Estimated by a model fitted to DFT

Q: What does estimated r2SCAN+rVV10 give for a tetragonal Zr₂Si(001)/orthorhombic antiperovskite Ca₃AsN(100) junction (remark: this method failed a lab check: work of separation)?
A: The work of separation is 1.3 J/m2.

Q: What does estimated r2SCAN+rVV10 give for a rhombohedral Ba₃Nb₂O₈(0001)/rhombohedral RbTmO₂(0001) junction?
A: The work of separation is 0.79 J/m2.

Task: estimate the estimated r2SCAN+rVV10 result for R-3m PdCoO2(0001) on Pm-3m ScAl3(111).
Answer: work of separation 5.69 J/m2

Q: What does estimated r2SCAN+rVV10 give for a hexagonal C(0001)/orthorhombic Ni₂Si(101) junction?
A: The work of separation is 0.56 J/m2.

Task: estimate the estimated r2SCAN+rVV10 result for a hexagonal Co(0001)/hexagonal Na₃P(101̄0) junction (remark: this method failed a lab check: work of separation).
Answer: work of separation 0.68 J/m2

Task: estimate the estimated r2SCAN+rVV10 result for an AlB2-type ThNi₂(101̄1)/orthorhombic ZnSiN₂(100) junction (remark: this method failed a lab check: work of separation).
Answer: work of separation 3 J/m2

Task: estimate the estimated r2SCAN+rVV10 result for Pnma Cr3C2(001) on P21/c Ca3WO6(010) (remark: this method failed a lab check: work of separation).
Answer: work of separation 2.27 J/m2

Q: What does estimated r2SCAN+rVV10 give for Pm-3m LaPb3(110) on Pm-3m KTaO3(110) (remark: this method failed a lab check: work of separation)?
A: The work of separation is 1.42 J/m2.